Bi(0001) bonded to Zr-terminated orthorhombic perovskite-type SrZrO3(010) was studied in ML-r2SCAN+rVV10 with HSE06 band edges, where its electron barrier equals 2.63 eV.